Approximate values from a learned model for materials that may not exist (not first-principles results).

Within ML-r2SCAN meta-GGA, Na4CaCr3O12 (Ia-3) is found to have a net magnetization of 0.000 μ_B/atom.
Within ML-r2SCAN meta-GGA, Ca3Cu2Ga7 (R-3m) is found to have an interband part of Im ε(ω) at a photon energy of 0.5 eV of 82.
Within ML-r2SCAN meta-GGA, Ir3Ga (P4/mmm) is found to have a net magnetization of 0.000 μ_B/atom.
Within ML-r2SCAN meta-GGA, Mn2Co3Pd16 (P4_2) is found to have a λ × ρ0 of 11.3 ×10⁻¹⁶ Ω m².